{"formula": "Sr7CaPb8O24", "sg": "P1", "xc": "ML-HSE06 hybrid DFT", "estimated VBM–CBM gap [eV]": 1.53}
{"formula": "MnH10As4O16", "sg": "P-1", "xc": "ML-HSE06 hybrid DFT", "estimated VBM–CBM gap [eV]": 3.69}
{"formula": "LiUVO6", "sg": "P-1", "xc": "ML-HSE06 hybrid DFT", "estimated VBM–CBM gap [eV]": 4.11}
{"formula": "PbSi3O8", "sg": "P-421m", "xc": "ML-HSE06 hybrid DFT", "estimated VBM–CBM gap [eV]": 2.79}